Machine-learning estimates, not calculations

| Compound | Space group | System | Functional | Binding energy (positive if they attract) (Ge_Al(-1) + I_O(-1) → Ge_Al–I_O(-2)) [eV] |
|---|---|---|---|---|
| α-Al2O3 | R-3c | Ge on Al's site next to I on O's site | ML-estimated HSE06 | 1.95 |